Estimated by a model fitted to DFT

| Crystal | Symmetry | System | Method | Remark | Result |
|---|---|---|---|---|---|
| β-gallium oxide | - | P_O-Si_Ga pair | estimated HSE06 | - | binding energy ((P_O-Si_Ga)[2+] formed from P_O[+] + Si_Ga[+], positive = bound) -0.6 eV |
| rock salt magnesium oxide | - | As_Mg-Co_i pair | ML-predicted HSE06 | - | binding energy ((As_Mg-Co_i)[2+] formed from As_Mg[+] + Co_i[+], positive = bound) 0.26 eV |
| monoclinic zirconia | - | tungsten hopping between interstitial positions, q=0 | ML-r2SCAN | - | migration barrier 2.75 eV |
| β-silicon nitride | - | Re_Si-Cr_i pair | surrogate HSE06 | - | binding energy ((Re_Si-Cr_i)[2+] formed from Re_Si[+] + Cr_i[+], positive = bound) 0.08 eV |
| 3C-gallium phosphide | - | F_P-v_Ga pair | estimated HSE06 | shallow levels aren't counted | charge-state transition level (0/−) referenced to the VBM 0.65 eV |
| AlAs | F-43m | Si migration by the vacancy mechanism, zinc-blende, on Al's site, paired with a vacancy of Al, charge -2 | ML-HSE06 | - | migration barrier 2.42 eV |
| 4H-silicon carbide | P63mc | Sn_C-C_i pair | ML-predicted HSE06 | - | binding energy (n-type limit, EF = Ec, positive = bound) 0.53 eV |
| diamond-cubic silicon | - | tungsten hopping between interstitial positions, q=+2 | ML-predicted r2SCAN | - | migration barrier 1.63 eV |
| wurtzite aluminum nitride | P63mc | Fe_Al-Cr_i pair | estimated HSE06 | - | binding energy ((Fe_Al-Cr_i)[+] formed from Fe_Al[0] + Cr_i[+], positive = bound) 0.96 eV |
| monoclinic HfZrO4 (HZO) | Pc | Zn_Zr-v_O pair, modeled as an ordered alloy | ML-predicted HSE06 | - | binding energy ((Zn_Zr-v_O)[2−] formed from Zn_Zr[2−] + v_O[0], positive = bound) 0.97 eV |
| α-Al2O3 | R-3c | Mg on Al's site next to interstitial Cl | ML-estimated HSE06 | shallow levels aren't counted | charge-state transition level (0/−) referenced to the VBM 3.71 eV |
| wurtzite zinc oxide | - | C_O-Ga_Zn pair | estimated HSE06 | - | binding energy ((C_O-Ga_Zn)[+] formed from C_O[0] + Ga_Zn[+], positive = bound) 0.18 eV |